KRbSe (space group Pnma, orthorhombic), K and Rb on each other's sites, charge: 0; ML-r2SCAN+rVV10; close anti-site pair energy: 0.17 eV
AgZrGd₂ (space group Cmcm, orthorhombic), Ag and Gd on each other's sites, charge: 0; ML-DFT (r2SCAN); close anti-site pair energy: 1.18 eV
half-Heusler NiZrSb, Sb and Zr on each other's sites, charge: 0; ML-DFT (r2SCAN); close anti-site pair energy: 2.21 eV
GaTa₂LaO₈ (space group P2₁/c, monoclinic), Ga and Ta on each other's sites, charge: 0; ML-DFT (r2SCAN); close anti-site pair energy: 1.29 eV
PtY₂Si₃ (space group P6/mmm, hexagonal), Pt and Si on each other's sites, charge: 0; ML-DFT (r2SCAN); close anti-site pair energy: 0.90 eV
Sn₃CuSr₃ (space group C2/m, monoclinic), Cu and Sn on each other's sites, charge: 0; ML-DFT (r2SCAN); close anti-site pair energy: 0.91 eV
NbLa₃O₇ (space group P1̄, triclinic), La and Nb on each other's sites, charge: 0; ML-DFT (r2SCAN); close anti-site pair energy: 1.48 eV
CrLa₂LiO₆ (space group P1̄, triclinic), Li and Cr on each other's sites, charge: 0; ML-r2SCAN+U; close anti-site pair energy: 1.66 eV
Y2Si (space group I4/mmm), Si and Y on each other's sites, charge: 0; ML-DFT (r2SCAN); close anti-site pair energy: 4.13 eV
Ti₇Zr₃Sr₈N₄O₃₈ (space group P222₁, orthorhombic), Ti and Zr on each other's sites, charge: 0; ML-DFT (r2SCAN); close anti-site pair energy: -0.13 eV
In₂Pd₈As (space group P4/mmm, tetragonal), As and Pd on each other's sites, charge: 0; ML-DFT (r2SCAN); close anti-site pair energy: 2.07 eV
MgCa₂O₃ (space group P3̄m1, trigonal), Ca and Mg on each other's sites, charge: 0; ML-DFT (r2SCAN); close anti-site pair energy: 0.25 eV
CaMoSi3 (space group P-6m2), Ca and Mo on each other's sites, charge: 0; ML-DFT (r2SCAN); close anti-site pair energy: 3.31 eV
La11Ge10 (space group I4/mmm), Ge and La on each other's sites, charge: 0; ML-DFT (r2SCAN); close anti-site pair energy: 2.77 eV
Co₈Zn₃Sc₁₄Mg₁₄ (space group P1̄, triclinic), Co and Sc on each other's sites, charge: 0; ML-DFT (r2SCAN); close anti-site pair energy: 1.38 eV
half-Heusler PbPtZr, Zr and Pt on each other's sites, charge: 0; ML-DFT (r2SCAN); close anti-site pair energy: 5.85 eV
KSbO3-type Ir₃Bi₃O₁₁, Bi and Ir on each other's sites, charge: 0; ML-DFT (r2SCAN); close anti-site pair energy: 3.25 eV
VTi₁₂O₂₀ (space group I23, cubic), Ti and V on each other's sites, charge: 0; ML-r2SCAN+U; close anti-site pair energy: -0.06 eV
CuGa (space group P3̄m1, trigonal), Cu and Ga on each other's sites, charge: 0; ML-DFT (r2SCAN); close anti-site pair energy: 0.62 eV
GaRh₄Y₂Si₃ (space group P4̄m2, tetragonal), Ga and Si on each other's sites, charge: 0; ML-DFT (r2SCAN); close anti-site pair energy: -0.10 eV
Co₂Sr₃Ge₂ (space group Immm, orthorhombic), Co and Ge on each other's sites, charge: 0; ML-DFT (r2SCAN); close anti-site pair energy: 1.09 eV
BiLu (space group Fm3̄m, cubic), Bi and Lu on each other's sites, charge: 0; ML-r2SCAN+rVV10; close anti-site pair energy: 7.62 eV
Ge3Pa2Se8 (space group C2/m), Pa and Ge on each other's sites, charge: 0; ML-r2SCAN+rVV10; close anti-site pair energy: -0.06 eV
Sc₂NiTi₃N (space group Fd3̄m, cubic), Sc and Ni on each other's sites, charge: 0; ML-DFT (r2SCAN); close anti-site pair energy: 2.73 eV
TiAl₃N₄ (space group Pmn2₁, orthorhombic), Ti and Al on each other's sites, charge: 0; ML-DFT (r2SCAN); close anti-site pair energy: 0.15 eV
BiSnMn₃ (space group R3̄m, rhombohedral), Bi and Mn on each other's sites, charge: 0; ML-r2SCAN+rVV10; close anti-site pair energy: 1.80 eV
Ni₂CuO₃ (space group C2/c, monoclinic), Cu and Ni on each other's sites, charge: 0; ML-r2SCAN+U; close anti-site pair energy: 0.42 eV
Al₄AgCu₁₅ (space group P4/mmm, tetragonal), Al and Cu on each other's sites, charge: 0; ML-DFT (r2SCAN); close anti-site pair energy: -0.01 eV
Rh₉CrSc₂ (space group P4/mmm, tetragonal), Cr and Sc on each other's sites, charge: 0; ML-DFT (r2SCAN); close anti-site pair energy: 0.07 eV
AuW₂Pt₃Cu₆Ba₄ (space group P2₁/m, monoclinic), Au and Ba on each other's sites, charge: 0; ML-DFT (r2SCAN); close anti-site pair energy: 2.40 eV
FeMn₅ScB₃N (space group C2/m, monoclinic), Fe and Sc on each other's sites, charge: 0; ML-DFT (r2SCAN); close anti-site pair energy: 2.21 eV
PdSr (space group Pm3̄m, cubic), Pd and Sr on each other's sites, charge: 0; ML-DFT (r2SCAN); close anti-site pair energy: 3.53 eV